Note: every value here is a machine-learned estimate of the named method's result; none was calculated or measured. Some random noise has been added.

The ML-predicted HSE06 functional places the pair dissociation energy (energy needed to split the neutral pair into isolated neutral defects) for Sn substituting for Ge paired with one W atom in an interstitial position at nearest-neighbour distance in SiGe, ordered as zinc blende (the real alloy is random) at about 0.3 eV.
The predicted total cluster binding energy for the dopant-decorated vacancy CS3V in Si (Fd-3m) (remark: all defects neutral), using ML-predicted HSE06, is 9.0 eV.
For a system consisting of the first-neighbour pair formed by one Nb atom in place of a host Si atom and the Y_Si substitutional defect in SiGe, ordered as zinc blende (the real alloy is random), the ML-predicted HSE06 neutral complex binding energy is 1.55 eV.
For the pair binding strength (energy by which the neutral pair lies below its separate neutral constituents) for an extra Ta atom between lattice sites as a nearest neighbour of substitutional Ba in Si (Fd-3m), the ML-predicted HSE06 value is about 2.5 eV.
